Machine-learning estimates, not calculations

Within ML-estimated HSE06, F replacing an O atom next to Te in place of one O atom in monoclinic HfO2 (space group P21/c) is found to have a binding energy (positive if they attract) (F_O(+1) + Te_O(+6) → F_O–Te_O(+7)) of -0.92 eV.
Within estimated HSE06, interstitial Na with N at a site normally held by O as its nearest neighbour in sinoite (Si2N2O) is found to have a E_B (neutral) of 4.88 eV.
Within estimated HSE06, one Sn atom in place of a host Ga atom and a single Te atom replacing O on neighbouring sites in beta-Ga2O3 (space group C2/m) is found to have a complex binding energy for total charge +3 of -0.98 eV.
The Fe_Al substitutional defect as a nearest neighbour of Sc occupying one Al site in α-Al2O3 was studied in estimated HSE06, where its binding energy at E_F = mid-gap equals 0.14 eV.
Within surrogate HSE06, interstitial Li directly beside the Cr_i defect in Si-I is found to have a binding energy (positive if they attract) (Cr_i(+1) + Li_i(+1) → Cr_i–Li_i(+2)) of -0.17 eV.
A Ga atom occupying a Te site beside Al at a Zn site in cubic ZnTe was studied in ML-predicted HSE06, where its fixed-charge binding energy (q = +1) equals 0.35 eV.
Cu at an In site next to Si at an In site in bixbyite In2O3 was studied in ML-predicted HSE06, where its neutral complex dissociation energy equals 2.16 eV.
Within surrogate HSE06, substitutional Cl on the O site in the first coordination shell of an interstitial Cu atom in monoclinic ZrO2 is found to have a binding energy of the complex formed via Cl_O(+1) + Cu_i(+2) → Cl_O–Cu_i(+3) of -0.13 eV.
Within surrogate HSE06, As on the B site complexed with an interstitial vanadium atom in cubic BAs (space group F-43m) is found to have a binding energy Eb for (As_B-vanadium_i)[3+] formed from As_B[2+] + vanadium_i[+] (positive = bound) of -0.66 eV.
Within surrogate HSE06, F in place of one O atom paired with Te at an O site in rutile SnO2 is found to have an energy gain upon F_O(+1) + Te_O(0) → F_O–Te_O(+1) of 0.41 eV.
Within ML-estimated HSE06, the C_Y-N_O pair in bixbyite Y2O3 is found to have a binding energy of the complex formed via C_Y(+1) + N_O(+2) → C_Y–N_O(+3) of 1.89 eV.
One Sc atom in place of a host Ga atom and Ni on the Ga sublattice side by side in wurtzite GaN (space group P63mc) was studied in surrogate HSE06, where its equilibrium binding energy at the conduction band's bottom equals 0 eV.
A nearest-neighbor pair of magnesium on the boron site and lutetium at a boron site in bulk hexagonal BN was studied in estimated HSE06, where its pair binding energy (Lu_B(+1) + Mg_B(+1) → Lu_B–Mg_B(+2)) equals 1.29 eV.
Be at an interstitial site immediately neighbouring one Mo atom in place of a host C atom in 4H-SiC was studied in ML-estimated HSE06, where its pair binding energy at total charge +2 equals 1.13 eV.
Within ML-HSE06, Ge occupying one Zr site and Zr occupying one O site side by side in Hf0.5Zr0.5O2 in hafnia's polar orthorhombic form, with Hf and Zr in alternate (001) planes is found to have a pair binding energy at total charge -2 of 2.19 eV.
Carbon substituting for titanium paired with substitutional niobium on the titanium sublattice in tetragonal SrTiO3 was studied in ML-estimated HSE06, where its pair binding energy at total charge +2 equals -0.03 eV.